Estimated by a model fitted to DFT

calcium fluoride (No. 225), F_i-N_F pair by ML-estimated HSE06 hybrid DFT → association energy for Fermi energy at the conduction band edge (positive means attraction) -0.66 eV
2H-tungsten diselenide, C_i-Ta_W pair by surrogate HSE06 hybrid DFT → association energy for Fermi energy at the valence band edge (positive means attraction) 1.17 eV
4H-SiC (P63mc), As on C's site next to Cd on Si's site by ML-predicted HSE06 hybrid DFT → association energy for neutral defects (positive means attraction) 3.22 eV
HfSiO4 (I41/amd), Ti on Hf's site next to interstitial Mn by estimated HSE06 hybrid DFT → association energy for (Ti_Hf-Mn_i)^-2 formed from Ti_Hf^-1 + Mn_i^-1 (positive means attraction) 0.51 eV
β-silicon nitride, N_i-Ge_Si pair by surrogate HSE06 hybrid DFT → association energy for (Ge_Si-N_i)^+2 formed from Ge_Si^0 + N_i^+2 (positive means attraction) 0.13 eV
monoclinic zirconia, Va_O-Ga_O pair by surrogate HSE06 hybrid DFT → association energy for (Ga_O-Va_O)^+1 formed from Ga_O^-1 + Va_O^+2 (positive means attraction) 1.82 eV
2H-molybdenum disulfide (No. 194), K_i-C_Mo pair by ML-estimated HSE06 hybrid DFT → association energy for (C_Mo-K_i)^-1 formed from C_Mo^-2 + K_i^+1 (positive means attraction) 1.38 eV
wurtzite gallium nitride (No. 186), Fe_i-F_N pair by surrogate HSE06 hybrid DFT → association energy for Fermi energy at mid-gap (positive means attraction) -0.62 eV
diamond cubic Si (Fd-3m), Lu on Si's site next to a vacancy of Si by ML-HSE06 hybrid DFT → association energy for (Lu_Si-Va_Si)^+1 formed from Lu_Si^+1 + Va_Si^0 (positive means attraction) 3.08 eV
zircon (ZrSiO4), Mg_Si-F_O pair by surrogate HSE06 hybrid DFT → association energy for (F_O-Mg_Si)^+2 formed from F_O^+1 + Mg_Si^+1 (positive means attraction) 0.93 eV
InGaZnO4 (P2/m), Fe on Zn's site next to Sc on In's site, an ordered alloy by ML-predicted HSE06 hybrid DFT → association energy for Fermi energy at the conduction band edge (positive means attraction) 0.07 eV
monoclinic hafnium oxide, Sc_Hf-As_Hf pair by ML-HSE06 hybrid DFT → association energy for (As_Hf-Sc_Hf)^0 formed from As_Hf^+1 + Sc_Hf^-1 (positive means attraction) 0.37 eV
argutite (germanium dioxide), H_i-La_Ge pair by surrogate HSE06 hybrid DFT → association energy for (La_Ge-H_i)^+1 formed from La_Ge^0 + H_i^+1 (positive means attraction) 0.55 eV
carbon (No. 227), Be_i-Ge_C pair by estimated HSE06 hybrid DFT → association energy for neutral defects (positive means attraction) 0.07 eV
diamond-cubic germanium (No. 227), vanadium at a substitutional site paired with fluorine at a substitutional site by estimated HSE06 hybrid DFT → association energy for (F_Ge-vanadium_Ge)^0 formed from F_Ge^+1 + vanadium_Ge^-1 (positive means attraction) 1.62 eV
bixbyite indium oxide (No. 206), Fe_In-B_In pair by ML-estimated HSE06 hybrid DFT → association energy for (B_In-Fe_In)^+1 formed from B_In^+1 + Fe_In^0 (positive means attraction) 0.29 eV